formula; space group; system; method; remark; result
(1 0 0)-oriented CoSbCl₅ surface; Pmma; from the bulk band edges; ML-r2SCAN+U; -; IP 7.35 eV
CoS2O5; C2/c; (100) surface; ML-r2SCAN+U+rVV10; -; IP 6.43 eV
SrGeO3/PbTiO3 on NaSbO3(001); -; -; an ML model of a dielectric-dependent hybrid+SOC; this method failed a lab check; electron barrier from SrGeO₃ into PbTiO₃ 1.11 eV
Ca-Cu-Zn compound Ca₄Cu₃Zn; Pmm2; -; ML-r²SCAN; -; average linear thermal expansion coefficient at 300 K 17.9 ×10⁻⁶ K⁻¹
(1 3 1)-oriented C₈F₁₀K₂N₂Zn surface; C2; from the bulk band edges; ML-HSE06; -; IP 7.03 eV
lutetium chromium silicide (LuCr₂Si₂); I4/mmm; -; ML-r²SCAN; -; predicted electronic band gap 0.00 eV
amorphous C48Si44Al8 oxide; -; -; ML-r2SCAN+rVV10; a learned potential made the glass; material density 2.40 g/cc
Si3O4; P-1; -; ML-r2SCAN+rVV10; -; heat of formation -2.52 eV/atom